# Learned estimates of DFT results for materials that may not exist (not first-principles results)

crystal & functional & remark & result \\
\hline
interface of KNbO$_{3}$ with Pb$_{0.5}$Sr$_{0.5}$TiO$_{3}$ grown on GdScO$_{3}$(001) & an ML model of a dielectric-dependent hybrid + SOC & this method failed a lab check & conduction band offset E$_{c}$(Sr$_{0.5}$Pb$_{0.5}$TiO$_{3}$) − E$_{c}$(KNbO$_{3}$) 0.60 eV \\
interface of β-In$_{0.5}$Al$_{0.5}$GaO$_{3}$ with β-AlGaO$_{3}$ grown on β-Al$_{0.5}$Ga$_{1.5}$O$_{3}$(001) & an ML model of a dielectric-dependent hybrid + SOC & this method failed a lab check & conduction band offset E$_{c}$(β-AlGaO$_{3}$) − E$_{c}$(β-Al$_{0.5}$In$_{0.5}$GaO$_{3}$) 1.02 eV \\